Estimates for ideal, clean interfaces

film of InTaO4 (010) [P2/c] on LiZnN (110) [F-43m]; estimated r²SCAN+rVV10; work of separation per unit area 1.51 J/m^2
film of Mg (0001) [P63/mmc] on B6As (0001) [R-3m]; estimated r²SCAN+rVV10 (remark: this method failed a lab check: work of separation); work of separation per unit area 2.69 J/m^2
interface between Sb (0001) and C49-type TiSi2 (010); estimated r²SCAN+rVV10 (remark: this method has passed no lab check, and failed one on pairs that react); interface separation energy 0.96 J/m^2
film of Zr9S2 (001) [I41/amd] on V3Si (100) [Pm-3n]; estimated r²SCAN+rVV10; work of separation per unit area 3.96 J/m^2
film of V3B2 (100) [P4/mbm] on Ni3S2 (10-11) [R32]; estimated r²SCAN+rVV10; work of separation per unit area 3.9 J/m^2
Cmcm BaPd(010) on P3121 Te(10-10); estimated r²SCAN+rVV10 (remark: this method failed a lab check: work of separation); work of separation per unit area 1.78 J/m^2
film of BN (0001) [P63/mmc] on BiI3 (0001) [R-3]; estimated r²SCAN+rVV10; work of separation per unit area 0.22 J/m^2
film of Mo (110) [Im-3m] on PtSn (10-10) [P63/mmc]; estimated r²SCAN+rVV10; work of separation per unit area 2.98 J/m^2
P6/mmm NbB2(10-11) on P-3m1 Ti2O(0001); estimated r²SCAN+rVV10; work of separation per unit area 4.66 J/m^2
film of ScSi (010) [Cmcm] on Ba2HfS4 (110) [I4/mmm]; estimated r²SCAN+rVV10 (remark: this method failed a lab check: work of separation); work of separation per unit area 1.07 J/m^2
film of Co2MnSi (111) [Fm-3m] on Ti5Se4 (110) [I4/m]; estimated r²SCAN+rVV10; work of separation per unit area 2.3 J/m^2
film of NaBr (100) [Fm-3m] on SrCaSi (001) [Pnma]; estimated r²SCAN+rVV10; work of separation per unit area 0.54 J/m^2
Cd(0001) on NbN(110) (rock salt structure); estimated r²SCAN+rVV10 (remark: this method has passed no lab check, and failed one on pairs that react); interface separation energy 1.86 J/m^2
film of Na (110) [Im-3m] on Cu2GeS3 (010) [Cc]; estimated r²SCAN+rVV10 (remark: this method failed a lab check: work of separation); work of separation per unit area 1.44 J/m^2
film of PrCd (111) [Pm-3m] on BaTiO3 (100) [P4mm]; estimated r²SCAN+rVV10 (remark: this method failed a lab check: work of separation); work of separation per unit area 2.34 J/m^2
P4/mmm FePt(101) on Pm-3m HoTl(110); estimated r²SCAN+rVV10; work of separation per unit area 3.07 J/m^2